Estimates for ideal, clean interfaces

ML-estimated r²SCAN+rVV10 gives a Pd16S7(110)/Cs(110) stack a work of separation of 1.32 J/m². ML-estimated r²SCAN+rVV10 predicts that a CuAl2(110)/TbZn(111) stack has a work of separation of 2.93 J/m². ML-estimated r²SCAN+rVV10 gives P63/mmc Zr3Al3C5(0001) on Pm-3m ZrIr3(111) a work of separation of 4.18 J/m². ML-estimated r²SCAN+rVV10 gives a Mo(110)/TlInSe2(211) stack (remark: this method failed a lab check: work of separation) a work of separation of 2.47 J/m². ML-estimated r²SCAN+rVV10 predicts that a Zr5Te4(100)/NbSe2(0001) stack has a work of separation of 0.47 J/m². ML-estimated r²SCAN+rVV10 predicts that the Sr(111)–Ta2Si(112) (CuAl2 type) interface (remark: this method has passed no lab check, and failed one on pairs that react) has a work of separation of 1.91 J/m². ML-estimated r²SCAN+rVV10 gives a TiH2(112)/PdCu3(110) stack a work of separation of 2.68 J/m². ML-estimated r²SCAN+rVV10 gives an Ir2Si(001)/β-Co(111) stack a work of separation of 3.76 J/m². ML-estimated r²SCAN+rVV10 predicts that a Ta2C(0001)/ZrB12(100) stack has a work of separation of 4.93 J/m². ML-estimated r²SCAN+rVV10 gives a ZrSi2(010)/NiSi(111) stack a work of separation of 3.56 J/m². ML-estimated r²SCAN+rVV10 predicts that a NbSb2(20-1)/rhombohedral LaAlO3(10-14) stack (remark: this method failed a lab check: work of separation) has a work of separation of 0.63 J/m². ML-estimated r²SCAN+rVV10 gives a Bi3Se4(0001)/MgAg(100) stack a work of separation of 1.81 J/m². ML-estimated r²SCAN+rVV10 gives a PtCoO2(0001)/HfSe3(10-1) stack (remark: this method failed a lab check: work of separation) a work of separation of 3.01 J/m². ML-estimated r²SCAN+rVV10 predicts that the Cu3Au(111)–YSi(111) (CrB type) interface (remark: this method has passed no lab check, and failed one on pairs that react) has a work of separation of 2.34 J/m². ML-estimated r²SCAN+rVV10 predicts that a Ca2GeO4(101)/LuNiSb(110) stack has a work of separation of 1.59 J/m². ML-estimated r²SCAN+rVV10 predicts that Cmce Ga(001) on P63/mmc Mg(0001) has a work of separation of 1.36 J/m². ML-estimated r²SCAN+rVV10 predicts that a Ni3Si(100)/BeSiN2(010) stack (remark: this method failed a lab check: work of separation) has a work of separation of 2.9 J/m². ML-estimated r²SCAN+rVV10 gives a V3Si(110)/cubic ZnS(110) stack (remark: this method failed a lab check: work of separation) a work of separation of 2.52 J/m². ML-estimated r²SCAN+rVV10 predicts that Im-3m Fe(110) on Fm-3m Au(111) has a work of separation of 3.32 J/m². ML-estimated r²SCAN+rVV10 predicts that a CuTe(001)/tetragonal GeO2(110) stack (remark: this method failed a lab check: work of separation) has a work of separation of 0.33 J/m². ML-estimated r²SCAN+rVV10 predicts that a Ti(0001)/Ni3P(110) stack has a work of separation of 4.34 J/m². ML-estimated r²SCAN+rVV10 predicts that a LaH2(111)/V3Sb(111) stack has a work of separation of 2.48 J/m². ML-estimated r²SCAN+rVV10 predicts that a ZrW2(111)/rhombohedral InSe(0001) stack (remark: this method failed a lab check: work of separation) has a work of separation of 2.25 J/m². ML-estimated r²SCAN+rVV10 gives the Mg(0001)–Ta-terminated Ta2N(0001) (ε-Fe2N type) interface (remark: this method has passed no lab check, and failed one on pairs that react) a work of separation of 3.09 J/m². ML-estimated r²SCAN+rVV10 gives the Al3Sc(111)–WSi2(101) (molybdenum disilicide type) interface (remark: this method has passed no lab check, and failed one on pairs that react) a work of separation of 2.73 J/m². ML-estimated r²SCAN+rVV10 gives a MgO(100)/In2Si2O7(010) stack a work of separation of 1.26 J/m². ML-estimated r²SCAN+rVV10 gives an YbIn(110)/Si(110) stack (remark: this method failed a lab check: work of separation) a work of separation of 2.33 J/m². ML-estimated r²SCAN+rVV10 gives a Na(111)/Sc2C(0001) stack a work of separation of 1.08 J/m². ML-estimated r²SCAN+rVV10 predicts that R-3m Ti8C5(01-12) on Pnma MoO3(100) (remark: this method failed a lab check: work of separation) has a work of separation of 2.73 J/m². ML-estimated r²SCAN+rVV10 predicts that P-43m Cu3TaSe4(100) on P42/nmc HfO2(001) has a work of separation of 0.59 J/m². ML-estimated r²SCAN+rVV10 predicts that the TiAl(101)–ZrO2(111) (baddeleyite structure) interface (remark: this method failed a lab check: a work of adhesion's change between two substrates) has a work of separation of 1.77 J/m². ML-estimated r²SCAN+rVV10 gives a TiGa3(112)/ScAs(100) stack a work of separation of 1.41 J/m².